Surrogate-model predictions for materials that may not exist (not calculations):

[ML-DFT-r2SCAN] ZrY8Si3Te2S5 (C2/m, #12): estimated energy band gap = 0.00 eV
[an ML model of the study of a defect (r2SCAN, against HSE06's band edges)] TaGa3Sr3Si2O14 (P321, #150), H in an interstitial position (H(i)) (remark: further charges may be stable): formation energy of the defect with the Fermi level at mid-gap, under growth conditions that favour it = 0.58 eV